Neural-network predictions (not simulated directly)

ML-r2SCAN gives a dilute solid solution of tin in fcc palladium an enthalpy of dissolution of the solute from its elemental form of -2.04 eV. ML-r2SCAN gives amorphous SiO2/HfO2 with an oxide layer of 75% Al and 25% U (remark: a learned potential made the glass; this method failed a lab check; the HfO2 is largely crystalline) a ΔVt of 0.090 V. ML-r²SCAN+rVV10 predicts that amorphous Sn48Si34As18 oxide (remark: a learned potential made the glass) has a Young's modulus E of 77 GPa. ML-r²SCAN+rVV10 predicts that non-crystalline 50TiO2-30TeO2-20PbO (mol%) (remark: a learned potential made the glass) has a density (d) of 5.46 g cm⁻³. ML-r²SCAN+rVV10 with HSE06 band edges gives F-43m DyNiSb(100) deposited on P-4m2 AlInAs2(100) [zincblende (110)] (remark: 4f levels left out) a valence band discontinuity ΔEv (positive if higher in DyNiSb) of 0.73 eV. ML-r²SCAN+rVV10 gives non-crystalline As12Sb9Te32Se47 (remark: a learned potential made the glass) a Young's modulus E of 17.2 GPa. ML-r²SCAN+U+rVV10 predicts that NpNiYO6 [P-31c, No. 163] has a bulk modulus B0 of 132 GPa. ML-HSE06 gives Hg2SiSe2S2 [C2, No. 5] an estimated energy band gap of 1.86 eV. ML-r²SCAN+U predicts that Hf6Zr4Ni5O25 [F23] has an effective mass of a hole (m*h) of 6.0 m₀. ML-r2SCAN gives a crystalline Zr3NbN4 gate on a-ZrO2, interfacial oxygen 7 nm⁻² (remark: a learned potential made the glass) an unrelaxed interfacial separation energy per unit area of 5.01 J/m². ML-r2SCAN predicts that MgIn12O19 [C2/c] has a clamped-ion permittivity ε∞ computed with the r2SCAN functional of 4.20. ML-r2SCAN gives SrPt4P3 [P4/mmm] a room-temperature resistivity of 58 μΩ·cm. ML-r2SCAN predicts that RaUO2(PO4)F [P21/c] has a bulk modulus B0 of 58 GPa. ML-r²SCAN+rVV10 with HSE06 band edges gives P-62m Pt2Ge(10-10) on F-43m BP(110) (remark: this method failed a lab check) an electron barrier height of 1.32 eV. ML-r²SCAN on a learned potential's paths gives Np hopping between interstitial positions in NpNa2O3 [C2/m, No. 12] (ion charge: 1, path: the easiest) a diffusion barrier of 1.76 eV. ML-r2SCAN gives the c-BN(001)/V3Ir interface a specific interface energy γi of 3.70 J/m².